Formula	Symmetry	System	Theory	Remark	Result
orthorhombic SrMnWO6	Pmmm, #47	(012) facet, from the bulk band edges	ML-HSE06	-	E_vac − E_VBM 7.67 eV
cubic Li2Se(110)/cubic BN(110), coincidence cell 2	-	-	ML-r2SCAN+rVV10 with HSE06 band edges	-	VBO (film relative to the substrate) 1.31 eV
rhombohedral CaZr3C2N2	R-3m, #166	(0001) facet	ML-r2SCAN	-	surface energy 2.23 J/m²
Ni3Sb on AlGaN2(0001)	-	-	ML-r2SCAN	-	interface energy 1.49 J/m²
orthorhombic Mn3(ScO3)2	Pnnm, #58	-	ML-PBEsol+U	-	ε_inf 4.86
I4/mmm Ba2PbO4(001) on P4/nmm BiOCl(001)	-	-	ML-r2SCAN+rVV10 with HSE06 band edges	-	VBO (film relative to the substrate) 2.74 eV
interface of In0.25Ga0.75Sb with Hg0.125Zn0.375Mg0.5S0.125Te0.875 on InAs(001)	-	-	ML-HSE06 + SOC	this method failed a lab check	CBO (second layer relative to the first layer) 0.42 eV
rocksalt AmN	-	-	ML-PBEsol	-	incompressibility 171 GPa
interface of β-In0.25Ga1.75O3 with β-Al0.75Ga1.25O3 on β-Al0.25In0.25Ga1.5O3(010)	-	-	an ML model of a dielectric-dependent hybrid + SOC	this method failed a lab check	VBO (first layer relative to the second layer) -0.07 eV
MgPt/amorphous ZrO2	-	-	ML-r2SCAN	a learned potential made the glass; this method failed a lab check	effective gate work function φm,eff 3.88 eV
monoclinic Cs2Mo3O10	C2/c, #15	-	ML-HSE06	-	predicted bandgap 5.03 eV
amorphous Ni51Mg49 oxide	-	-	ML-r2SCAN+rVV10	a learned potential made the glass	elastic modulus 116 GPa
Pnma Co2Si(001) on Fm-3m CdO(100)	-	-	ML-r2SCAN+rVV10 with HSE06 band edges	this method failed a lab check	Ec − EF at the interface -1.03 eV
interface of β-Al0.75In0.25GaO3 with β-Al1.5Ga0.5O3 on β-Al0.5Ga1.5O3(010)	-	-	an ML model of a dielectric-dependent hybrid + SOC	this method failed a lab check	CBO (second layer relative to the first layer) 1.02 eV
Os3Ba on amorphous Al2O3 with 4.5 O/nm² between them	-	-	ML-r2SCAN	a learned potential made the glass; this method failed a lab check	effective gate work function φm,eff 3.40 eV
trigonal Sr2MnScO6	P-3m1, #164	-	ML-HSE06	-	predicted bandgap 0.00 eV
Ir(001)/C-terminated W2C(110)	-	-	ML-r2SCAN+rVV10	this method failed a lab check	interface separation energy 4.46 J/m²
trigonal MgBe2N2	P-3m1, #164	-	ML-r2SCAN	-	average electron effective mass 0.58 mₑ
monoclinic Hg6Ag2AuP	P2_1/c, #14	-	ML-r2SCAN	-	predicted bandgap 0.00 eV
orthorhombic CuCrTaS4	Imma, #74	-	ML-r2SCAN	-	modulus of rigidity (G) 41.3 GPa
Ni(111)/TaN-terminated Ta2N(10−11)	-	-	ML-r2SCAN+rVV10	this method failed a lab check	interface separation energy 3.41 J/m²
GaPt3P	P4/nmm	-	ML-r2SCAN	-	room-temperature resistivity 31.1 micro-ohm cm
ScIn3 on α-Ga2O3(0001)	-	-	ML-r2SCAN with HSE06 band edges	this method failed a lab check	Ec − EF at the interface 0.21 eV
orthorhombic TiBe6Si5O18	Pnnm, #58	-	ML-r2SCAN	without LO-TO splitting	highest optical phonon frequency at Γ 1201 cm^-1